## Co₆Sn₂₀Bi₃ (21̄1̄2) surface (space group #149)
an ML model of the study of adsorption in HSE06+D4 (starting from r2SCAN's structures) results
adsorption energy of NH3 by HSE06+D4: -0.99 eV

## LaGdNbHgClO₆ (11̄0) surface (space group #2)
an ML model of the study of adsorption in HSE06 (starting from r2SCAN's structures) results
adsorption energy of F by HSE06: 1.06 eV

## BaPd₂SnBi (201̄) surface (space group #11)
ML-DFT-r2SCAN results
adsorption energy of O by r2SCAN: -0.21 eV

## NbPtB₂ (001) surface (space group #62)
ML-RPBE results
adsorption energy of CH3 by RPBE: 0.51 eV

## CaMnTi₂N₄ (041) surface (space group #63)
an ML model of the study of adsorption in HSE06+D4 (starting from r2SCAN's structures) results
adsorption energy of H by HSE06+D4: -0.82 eV

## Lu2Ru2Sn (space group C2/c), (11-1) surface
an ML model of the study of adsorption in HSE06+D4 (starting from r2SCAN's structures) results
adsorption energy of CO by HSE06+D4: -2.83 eV

## Sb2As2OSe2S3 (space group P-1), (010) surface
ML-RPBE results
adsorption energy of Cl by RPBE: 0.37 eV

## lanthanum(III) telluride (La₂Te₃) (space group #148), (112̄3) face
ML-RPBE results
adsorption energy of N by RPBE: 1.05 eV